Compound; Method; Remark; Hole barrier [eV]
Ti8C5(01-15)/RbI(100) interface; ML-r2SCAN+rVV10 with HSE06 band edges; this method failed a lab check; 3.9
Ir(110)/SrGd2O4(100) interface; ML-r2SCAN+rVV10 with HSE06 band edges; "this method failed a lab check; 4f levels left out"; 2.5
Pm-3n Mo3Ga(111) on Imm2 SrSi6N8(100); ML-r2SCAN+rVV10 with HSE06 band edges; this method failed a lab check; 2.7
YPd3(100)/AlInN2(110) [wurtzite (10-10)] interface; ML-r2SCAN+rVV10 with HSE06 band edges; this method failed a lab check; 1.8
CuAu3(111)/Sr4P2O(001) interface; ML-r2SCAN+rVV10 with HSE06 band edges; this method failed a lab check; 1.2
Co2Al9(101)/SrGa4O7(001) interface; ML-r2SCAN+rVV10 with HSE06 band edges; this method failed a lab check; 3.8
Fm-3m TiN(100) on Pnma SnSe(100); ML-r2SCAN+rVV10 with HSE06 band edges; this method failed a lab check; 1.2
PdAs2(100)/RbLuSe2(10-11) interface; ML-r2SCAN+rVV10 with HSE06 band edges; this method failed a lab check; 1.2